# Approximate values from a learned model for real and hypothetical materials

Formula  Space group  System  Method  Remark  Result
BaFe(SO4)2·H2O  P21/m, monoclinic  -  ML-HSE06  -  high-frequency relative permittivity 2.6
La35P28Ir2RuO14  Amm2  -  ML-r2SCAN+rVV10  -  estimated energy band gap 0.1 eV
ruthenium ditelluride  Pnnm, orthorhombic  Sb-on-Te substitution  ML-HSE06  further charges may be stable  transition level ε(-/0) measured from the VBM 0.0 eV
In3Sr on amorphous HfO2  -  -  ML-r2SCAN  a learned potential made the glass; this method failed a lab check  effective work function of the metal on the dielectric 3.4 eV